At the ML-r²SCAN+U level, Li6Sr3CrPt2O12 (Pm) (remark: without LO-TO splitting) shows a top optical phonon of 715 cm-1.

At the ML-DFT-r2SCAN level, Tl$_3$In$_3$Se$_2$S$_4$ (C2/m, no. 12) (remark: without LO-TO splitting) shows a top optical phonon of 264 cm-1.

According to ML-DFT-r2SCAN, Y$_6$MnCuAs$_2$S$_{14}$ (P6$_3$, no. 173) (remark: without LO-TO splitting) has a top optical phonon of 392 cm-1.

According to ML-DFT-r2SCAN, Cu$_2$HgInSe$_4$ (I-42m, no. 121) (remark: without LO-TO splitting) has a top optical phonon of 214 cm-1.

According to ML-r²SCAN+U, Mo2TcO8 (P21) (remark: without LO-TO splitting) has a top optical phonon of 969 cm-1.

According to ML-DFT-r2SCAN, Ag3(SeO4)I (P-43m) (remark: without LO-TO splitting) has a top optical phonon of 795 cm-1.

According to ML-DFT-r2SCAN, MgCd$_2$Zn$_2$S$_5$ (I-4m2, no. 119) (remark: without LO-TO splitting) has a top optical phonon of 376 cm-1.

According to ML-r²SCAN+rVV10, CrSc$_3$S$_8$ (R-3m, no. 166) (remark: without LO-TO splitting) has a top optical phonon of 367 cm-1.